However they are worded, all statements below give machine-learned estimates of the named method's results, not calculations or measurements. Some random noise has been added.

[ML-HSE06 hybrid DFT] The binding energy E<sub>b</sub> (neutral pair from neutral constituents, positive means attraction) for C on Si's site next to N on Si's site in diamond cubic Si (Fd-3m) is 0.95 eV.
ML-HSE06 hybrid DFT | interstitial Al bound to a vacancy with one Zn on neighbouring lattice sites in silicon | trap binding energy (last interstitial only, all species neutral, positive if trapped) | 5.39 eV
Checked the ML-HSE06 hybrid DFT total binding energy (neutral cluster relative to all its separate neutral parts, positive if bound) for a vacant site bordered by one Al and two Zn in substitutional positions in diamond-cubic Ge and got 2.5 eV.
In the case of the Ag_{Ge}–Bi_{Si} complex in zinc-blende SiGe (chemically ordered alloy), the binding energy of the complex (energy cost of separating the pair) for neutral pair from neutral constituents from ML-HSE06 hybrid DFT is 1.32 eV.
ML-HSE06 hybrid DFT predicts the binding energy (positive means attraction) for neutral defects for the Mg–Sb complex (Mg_Ge–Sb_Ge) in zincblende Si₀.₅Ge₀.₅ (F-43m, ordered alloy) to be 1.5 eV.
Based on ML-HSE06 hybrid DFT, the binding energy (positive if they attract) (between neutral defects) for N on Ge's site next to Ru on Ge's site in diamond-cubic Ge (Fd-3m) is estimated at 1.23 eV.
Using ML-HSE06 hybrid DFT, we find that the binding energy E$_{b}$ (> 0 is attractive) for neutral pair from neutral constituents for a Pt$_{\mathrm{i}}$-Zr$_{\mathrm{Ge}}$ pair in zinc-blende Si$_{0.5}$Ge$_{0.5}$ (ordered mixed crystal) is 2.91 eV.
The ML-HSE06 hybrid DFT functional places the complex binding energy for neutral defects (positive = bound) for Fe on Si's site next to Nb on Si's site in diamond cubic Si (Fd-3m) at 2.2 eV.
The short answer is that the ML-HSE06 hybrid DFT cumulative binding energy for a monovacancy with one Al and three Ga substituted in its first shell in α-germanium (remark: all defects neutral) is 2.3 eV.
ML-HSE06 hybrid DFT predicts the interstitial-to-cluster binding energy for one Co atom in an interstitial position attached to a complex of one vacancy and two Se on adjoining lattice sites in Si (remark: all defects neutral) to be about 2.8 eV.
Turning to a Sb dopant on a Si site adjacent to a W dopant on a Si site in zinc-blende Si<sub>0.5</sub>Ge<sub>0.5</sub> (F-43m, an ordered alloy), the ML-HSE06 hybrid DFT binding energy (positive if they attract) (between neutral defects) amounts to about 1.0 eV.
